Rough figures, taken from calculations and perturbed at random.

The short answer is that the approximate r2SCAN charge-state transition level (+/0) referenced to the VBM for the Si-Ca pair (Si_Ga–Ca_Ga) in hexagonal gallium mononitride is -0.01 eV.
With approximate r2SCAN, the charge-state transition level (2-/4-) referenced to the VBM for the Sr-Ca pair (Sr_Hf–Ca_Hf) in baddeleyite-type hafnium(IV) oxide (remark: the host may rearrange around Ca_Hf–Sr_Hf(-2)) is 1.67 eV.
For the Nb-Cl pair (Nb_Zr–Cl_O) in baddeleyite (zirconium(IV) oxide), approximate HSE06 gives the charge-state transition level (0/-) referenced to the VBM as about 5.33 eV.
Approximate r2SCAN | the vacancy-Ge pair (V_Y–Ge_Y) in cubic yttrium sesquioxide (Ia-3) (remark: the host may rearrange around Ge_Y–v_Y(+1)) | charge-state transition level (+/2-) referenced to the VBM | 0.69 eV
Applied to the Si-Si pair (Si_N–Si_N) in beta-trisilicon tetranitride, approximate PBE0 gives the charge-state transition level (0/2-) referenced to the VBM as about 5.31 eV.
